compound, symmetry, functional, predicted band gap [eV]
LaRh6Ge3B, "P-6m2, No. 187", ML-DFT-r2SCAN, 0.00
MgMn2Fe14O24, "C2/m, No. 12", ML-r2SCAN+U, 1.00